Rough figures, taken from calculations and perturbed at random.

Here the migration barrier ΔE$_m$ in all three dimensions (upper limit) for diffusion of interstitial titanium in ordered zinc blende InGaAs$_2$ (P$\bar{4}$m2, tetragonal, doubly positive, unpaired electrons: 2) is given by approximate DFT (r2SCAN) as about 1.11 eV.
Approximate DFT (r2SCAN) E$_{bind}$ of the vacancy-impurity complex (attractive if > 0) for iridium-vacancy-assisted migration of iridium-site manganese in iridium: about -0.08 eV.
In approximate r²SCAN (Ansatz, unrelaxed, k points: 2), the impurity segregation energy from the bulk associated with B for Si in plane 1 (site 3, with 4 Ti and 2 Si as neighbours) at a contact of amorphous Ti0.50Si0.50 on Si, sample 14 is -0.4 eV.
Result for the (B$_{\mathrm{Si}}$–N$_{\mathrm{O}}$) defect complex in low quartz (silica), approximate hybrid DFT (HSE06) level, association energy (energy released on pairing) for B$_{\mathrm{Si}}^{-}$ + N$_{\mathrm{O}}^{-}$ -> (B$_{\mathrm{Si}}$–N$_{\mathrm{O}}$)$^{2-}$: -1.50 eV.
Note on Al on Si's site next to a vacancy of O in Si2N2O (Cmc21): transition level (+/-) above E$_v$ with approximate PBE0 is about 2.0 eV.
Entry for the Cu$_3$VSe$_4$ (100)/Ag$_2$ZnSnS$_4$ (001) interface: approximate r²SCAN+rVV10 with HSE06 band edges E$_v$(film) - E$_v$(substrate) = -0.1 eV.
With approximate DFT (r2SCAN), the transition level (+/-) above E$_v$ for Al on Ga's site next to interstitial H in wurtzite GaN (P63mc) is about 2.6 eV.
Result for a 3-fold supercell of the Σ3(112) tungsten grain boundary with hydrogen in interstice 1 and silicon replacing the host atom at the spacious site, approximate r²SCAN (Ansatz, on a learned potential's structure, mesh ang: 24) level, ΔE$_{seg}$ per defect: about 0.0 eV.
Note that the approximate DFT (r2SCAN) segregation energy from bulk In$_{0.25}$Ga$_{0.75}$As for substitutional Sb on the As site at the In$_{0.25}$Ga$_{0.75}$As/GaAs(001) interface (sheet concentration of 0.78×10¹⁴ atoms/cm²) is -0.1 eV.
Checked the approximate hybrid DFT (HSE06) double donor level (2+/+) below E$_c$ for the (Sn$_{\mathrm{Si}}$–Cu$_{\mathrm{i}}$) defect complex in alpha-quartz silica and got about 6.2 eV.
The segregation energy from bulk GaAs for the B-on-Ga or B-on-In substitutional defect at the interface of In$_{0.25}$Ga$_{0.75}$As on (001) GaAs (sheet concentration of 0.78×10¹⁴ atoms/cm²), according to approximate DFT (r2SCAN), is -0.04 eV.
Note on the W$_5$Si$_3$/BAs (001) metal-semiconductor junction (remark: this method failed its lab check): electron Schottky barrier with approximate r²SCAN with HSE06 band edges is about 0.96 eV.
With approximate DFT (r2SCAN), the vacancy formation energy E$_f$ for Ru migration by the vacancy mechanism in Au (Fm-3m, fcc, on Au's site, paired with a vacancy of Au) is 0.1 eV.
Note on carbon-site phosphorus adjacent to silicon-site vanadium in 4H-silicon carbide: association energy (energy released on pairing) for P$_{\mathrm{C}}^{+}$ + vanadium$_{\mathrm{Si}}^{0}$ -> (P$_{\mathrm{C}}$–vanadium$_{\mathrm{Si}}$)$^{+}$ with approximate hybrid DFT (HSE06) is about 0.16 eV.
For Sr0.5Pb0.5HfO3/BiScO3 on SrSn0.75Ti0.25O3(001), the approximate dielectric-dependent hybrid + SOC E$_v$(first layer) - E$_v$(second layer) is about 0.16 eV.
The table lists the approximate DFT (r2SCAN) dopant energy on the Al lattice site in the second In$_{0.5}$Al$_{0.5}$As atomic layer from the interface, relative to the primary interface site for the B-on-Al or B-on-In substitutional defect at the interface of In$_{0.5}$Al$_{0.5}$As on (001) InP (sheet concentration of 1.43×10¹⁴ atoms/cm²) as 0.09 eV.
